Estimates, from a fitted model

compound | ML-estimated highest phonon frequency [cm-1]
Ti2FeO6: 773
Pr2Ho2I: 141
CsFeO<sub>2</sub>: 708
N<sub>4</sub>WZn<sub>3</sub>: 877
KGe2NO6: 1274
InP<sub>0.72</sub>As<sub>0.28</sub>: 320
Ti3Si2Ge: 456
Cs2MnCl6: 350
Gd<sub>2</sub>GeCl<sub>2</sub>: 254
CoNiGe<sub>2</sub>S<sub>6</sub> [C2/m, monoclinic]: 438
PrFe<sub>3</sub>(ScO<sub>3</sub>)<sub>4</sub>: 704
KSeCP: 1578
CsNd(MoO4)2: 933
ZnLa<sub>2</sub>S<sub>4</sub>: 352